Compound & Space group & Case & Method & Heat-capacity-weighted phonon–phonon linewidth in per cent of frequency \\
\hline
orthorhombic TiP2S7 & Fddd & at 300 K & ML-r²SCAN+rVV10 & 1.50 \\